Approximate values from a learned model for possibly hypothetical materials (not calculations):

With ML-r2SCAN meta-GGA, we obtain for Cu with Cd in solid solution (700 K) an intergranular segregation free energy of -0.5 eV.
Calculations on amorphous HfO2 with a crystalline Ta3NbN4 overlayer with ML-r2SCAN meta-GGA (remark: a learned potential made the glass) yield an unrelaxed work of separation of 1.4 J/m².
With ML-HSE06 + SOC, we obtain for the interface of GaAs with Zn0.875Mg0.125S0.375Se0.5Te0.125 on GaAs(110) (remark: this method failed a lab check) a valence band offset E_v(GaAs) − E_v(Zn0.875Mg0.125S0.375Se0.5Te0.125) of 0.9 eV.
With ML-r2SCAN+rVV10 with HSE06 band edges, we obtain for Ag2BaS2 (0001) with a Sr2Ta2O7 (010) overlayer a valence band offset E_v(Sr2Ta2O7) − E_v(Ag2BaS2) of -2.1 eV.
With ML-r2SCAN+rVV10 with HSE06 band edges, we obtain for CuScS2 (11-20) with a CaF2 (110) overlayer a valence band offset E_v(CaF2) − E_v(CuScS2) of -5.5 eV.
With ML-r2SCAN meta-GGA, we obtain for Fe6C (space group C2/m) a room-temperature resistivity of 31 μΩ·cm.
With ML-r2SCAN meta-GGA, we obtain for Nd6InSi2 (space group No. 71) a bare plasma frequency ω_pl of 1.5 eV.
Calculations on the (001) Fe3(BO3)2 surface (space group No. 58) with ML-r2SCAN meta-GGA yield an IP of 3.8 eV.
With ML-r2SCAN meta-GGA, we obtain for ScSb/InGaAs2 (001) an interfacial energy of 0.1 J/m².
With ML-r2SCAN meta-GGA, we obtain for FrBPO4F (space group No. 44) a static dielectric constant of 5.7.
Calculations on SrCa2RhO6 (space group No. 14) with ML-r2SCANh (remark: without LO-TO splitting) yield a highest phonon wavenumber at q = 0 (without LO–TO splitting) of 696 cm^-1.
Calculations on Ba8Ti3As4O24 (space group No. 164) (carriers: electrons) with ML-HSE06 with spin-orbit coupling where it matters, over all directions yield an electron effective mass of 1.5 m₀.
With ML-r2SCAN meta-GGA, we obtain for ZrPdAl (space group No. 62) a formation energy per atom of -0.8 eV/atom.
Calculations on the (100) ordered Ti0.5Zr4.5Al surface (space group No. 123) with ML-r2SCAN meta-GGA yield a surface energy σ of 1.8 J/m².
Calculations on the (011) surface of Ce3Al11 (space group Immm) with ML-r2SCAN meta-GGA yield a surface energy σ of 1.1 J/m².
With ML-r2SCAN meta-GGA, we obtain for Cu2(OH)3F (space group No. 62) an effective mass of a hole (m*_h) of 5 m₀.
Calculations on a Si vacancy in La3Al5SiO14 (space group No. 143) with ML-r2SCAN with HSE06 band edges (remark: further charges may be stable) yield a (0/-1) thermodynamic transition level above the valence band edge of 2.3 eV.
Calculations on Fe migration by the vacancy mechanism in SrFeIrO6 (space group P312) (charge: 3, path: the easiest) with ML-r2SCAN on a learned potential's paths yield an E_m of 1.8 eV.
With ML-r2SCAN+rVV10, we obtain for the IrO2 (110)/1L-SnS2 junction an unrelaxed work of separation W_sep of 0.4 J/m².
Calculations on Li3DyAt6 (space group C2/m) with ML-r2SCAN+rVV10 (remark: 4f levels left out) yield a predicted bandgap of 3.0 eV.
With ML-r2SCAN meta-GGA, we obtain for an isolated Zn impurity in Hf (space group No. 194) a ΔH_sol (elemental solute reference) of 0.0 eV.
With ML-r2SCAN+rVV10, we obtain for the VS2/1L-BiOI junction an unrelaxed work of separation W_sep of 0.3 J/m².
Calculations on glassy Sn–Ge–Se (14 at.% Sn, 55 at.% Ge and 31 at.% Se) with ML-r2SCAN with HSE06's shift (remark: a learned potential made the glass; this method failed a lab check) yield a predicted Tauc gap of 0.4 eV.
With ML-DD-RSH-CAM, we obtain for a Se vacancy in WSeS (space group No. 164) (remark: further charges may be stable) a (0/-1) thermodynamic transition level above the valence band edge of 1.1 eV.
Calculations on Ga7BN8 (space group No. 8) with ML-r2SCAN meta-GGA yield a high-frequency relative permittivity of 5.4.
With ML-r2SCAN+rVV10 with HSE06 band edges, we obtain for P4/mbm YB4(100) on Fm-3m PbSe(110), fit 2 (remark: this method failed a lab check) an E_c − E_F at the interface of -0.2 eV.
Calculations on amorphous SiO2/HfO2 with an oxide layer of 75% Mg and 25% Tc with ML-r2SCAN meta-GGA (remark: a learned potential made the glass; this method failed a lab check; the HfO2 is largely crystalline) yield a Vth change of -0.33 V.
Calculations on BiInO3 (110) with a MgIn2S4 (100) overlayer with ML-r2SCAN+rVV10 with HSE06 band edges yield a valence band offset E_v(MgIn2S4) − E_v(BiInO3) of 0.1 eV.
With ML-r2SCAN+rVV10, we obtain for Ra4SiI4 (space group No. 12) a bulk modulus K of 17 GPa.
With ML-r2SCAN+rVV10 with HSE06 band edges, we obtain for Sr2TiO4 (001) with a CdCl2 (0001) overlayer a valence band offset E_v(CdCl2) − E_v(Sr2TiO4) of -3.8 eV.
With ML-r2SCAN+rVV10, we obtain for CaY2Ge4O12 (space group No. 125) a bulk modulus K of 129 GPa.
Calculations on melt-quenched amorphous Ga–Ge–As (68 at.% Ga, 25 at.% Ge and 7 at.% As) with ML-HSE06 hybrid DFT (remark: a learned potential made the glass) yield a predicted E_g excluding tail states of 1.8 eV.